Crystal  Space group  Theory  Interband contribution to ε_2 at 3 eV
monoclinic La2Ni2Si  C2/c, no. 15  ML-r2SCAN meta-GGA  14.7
rhombohedral Ca3PdAu8  R3m, no. 160  ML-r2SCAN meta-GGA  7.9
monoclinic La2CuZn6  C2/m, no. 12  ML-r2SCAN meta-GGA  10.3
orthorhombic NiYO4  Cmmm, no. 65  ML-r2SCAN+U  3.69
orthorhombic ScNi6Al5  Cmmm, no. 65  ML-r2SCAN meta-GGA  11.7
orthorhombic Rh3Ir2In3  Immm, no. 71  ML-r2SCAN meta-GGA  12.2
tetragonal V4MoRh5  P4/mmm, no. 123  ML-r2SCAN meta-GGA  25.0
tetragonal Ba6CaMg  I4/mmm, no. 139  ML-r2SCAN meta-GGA  4.10
hexagonal MnRhGa  P-62m, no. 189  ML-r2SCAN meta-GGA  14.8
Ba5Sr5Ag5Te3Se2  P3m1  ML-r2SCAN meta-GGA  4.75
rhombohedral Sc3Ta3Pt7RhW  R3m, no. 160  ML-r2SCAN meta-GGA  17.0
tetragonal CaNiSi3  I4mm, no. 107  ML-r2SCAN meta-GGA  19.7